# Output of a DFT surrogate for possibly hypothetical materials (not calculations)

* CoMnS₃ (P2₁/m): ML-r2SCAN, quasi-harmonic to first order mean linear thermal expansion at 300 K by r2SCAN 12.9 10⁻⁶/K
* Ta₃Nb₂WC (Fd3̄m): ML-r2SCAN, quasi-harmonic to first order mean linear thermal expansion at 300 K by r2SCAN 5.1 10⁻⁶/K
* BaLa3Mg6Zn2Ir (P-1): ML-DFT (r2SCAN) mean linear thermal expansion at 300 K 15.8 ppm/K
* Nb3B5Sb2 (P-3): ML-r2SCAN+rVV10 mean linear thermal expansion at 300 K 7.1 ppm/K
* TiPdAuGa (F4̄3m): ML-r2SCAN, quasi-harmonic to first order mean linear thermal expansion at 300 K by r2SCAN 15.1 10⁻⁶/K
* Y₃Al₂Bi₃As₆P₂O₃₂ (I4̄m2): ML-DFT (r2SCAN) mean linear thermal expansion at 300 K 4.4 ppm/K
* MoSO4 (P41212): ML-DFT (r2SCAN) mean linear thermal expansion at 300 K 7.0 ppm/K
* V2Au (P42/mnm): ML-r2SCAN, quasi-harmonic to first order mean linear thermal expansion at 300 K by r2SCAN 10.3 10⁻⁶/K